# Neural-network predictions for real and hypothetical materials (not first-principles results)

Calculations on the In<sub>0.25</sub>Ga<sub>0.75</sub>As<sub>0.75</sub>Sb<sub>0.25</sub>–InGaP (In content 87.5%) heterointerface, strained to InAs<sub>0.8125</sub>Sb<sub>0.1875</sub> (001) with ML-HSE06 + spin-orbit coupling yield an estimated band gap of In<sub>0.875</sub>Ga<sub>0.125</sub>P of 0.6 eV.